Machine-learning estimates for known or invented materials:

With an ML model of the study of a defect (r2SCAN, against HSE06's band edges), we obtain for interstitial copper (Cu_i) in andalusite (Al2SiO5) (remark: further charges may be stable) a ΔE_f of the defect at midgap under optimal growth conditions for its formation of 1.87 eV. With ML-r²SCAN, we obtain for a dilute Fe impurity in fcc Cu an impurity solution energy relative to its pure element of 0.73 eV. Calculations on Zn5Rh6O14(111) [Cmc21] with ML-r²SCAN yield a surface formation energy of 1.59 J m⁻². Calculations on ML ZrS2 contacted by Pd(100) with ML-r2SCAN+rVV10 with HSE06 band edges (remark: this method failed a lab check) yield a Schottky barrier to the conduction band of 0.63 eV. Calculations on ordered Sn0.125Si0.875O2 [Cmmm] (temperature: 300) with ML-r²SCAN yield an average LTC at 300 K excluding isotope scattering, from r2SCAN Boltzmann transport calculations of 38 W/(m·K). Calculations on Y4HfZr3Ni12O29 [Cc] with ML-HSE06 yield a predicted bandgap of 1.49 eV. Calculations on La2TaIr3 [R-3m] with ML-r²SCAN yield a compression modulus of 164 GPa. Calculations on amorphous Ti70Si30 oxide with an ML model of a learned potential yield a ρ of 3.49 g/cm³. With ML-HSE06, we obtain for the (101) surface of CuInS2 [Pnma] (from the bulk band edges) an ionization potential (IP) of 5.77 eV. Calculations on a-Si0.87B0.13O1.03N0.6 with ML-r2SCAN+rVV10 (remark: a learned potential made the glass) yield an E of 118 GPa. With ML-HSE06, we obtain for RbPS2 [C2/m] a predicted bandgap of 2.73 eV. With ML-r²SCAN, we obtain for CaV2WSe8 [C2/m] a predicted bandgap of 0.00 eV. Calculations on an amorphous SiO2–HfO2 dielectric stack incorporating a layer of Nb–Ta–O with cation fractions of 50% Nb and 50% Ta with ML-r²SCAN (remark: a learned potential made the glass; this method failed a lab check; the HfO2 is largely crystalline) yield a threshold voltage shift ΔV_th of -0.224 V. Calculations on the interface of β-Al0.75In0.25GaO3 with β-(Al0.625Ga0.375)2O3 grown on β-Ga2O3(−201) with an ML model of a dielectric-dependent hybrid with spin–orbit coupling (remark: this method failed a lab check) yield a ΔE_v (β-Al0.75In0.25GaO3 relative to β-Al1.25Ga0.75O3) of 0.34 eV. Calculations on Y4Sn2Se5 [Immm] with ML-r²SCAN yield a ΔH_f of -1.69 eV/atom. Calculations on Mo2O5 [P21] with ML-r²SCAN yield a static relative permittivity of 20.4. With ML-r²SCAN, we obtain for MgAg6O [P4/mmm] a G of 28.1 GPa. With ML-r²SCAN, we obtain for Sn(GeO3)2 [Pa-3] an ε_elec from r2SCAN of 3.86. With ML-r2SCAN+rVV10, we obtain for ML SnSe2 contacted by Mg(10-10) an unrelaxed work of adhesion of 5.85 J m⁻². With ML-r²SCAN, we obtain for Na3Mg2V2AgSn2O10 [P-1] a G of 65 GPa. With ML-r²SCAN, we obtain for Ca2Ti2SnO8 [C2/m] a G of 52 GPa. With ML-r2SCAN+rVV10 with HSE06 band edges, we obtain for a selenium-on-aluminum antisite (SeAl) in ordered LiAl0.75In0.25Se2 [I-42d] (remark: further charges may be stable) a charge-state transition level (+/0) referenced to the VBM of 1.21 eV. Calculations on the interface of PbGe0.25Ti0.75O3 with KNbO3 grown on SrTiO3(001) with an ML model of a dielectric-dependent hybrid with spin–orbit coupling (remark: this method failed a lab check) yield a ΔE_c (KNbO3 relative to PbGe0.25Ti0.75O3) of -0.57 eV. Calculations on the LiNb2Se4 homobilayer with ML-r2SCAN+rVV10 (remark: this method failed a lab check) yield an ideal work of separation of 0.383 J m⁻².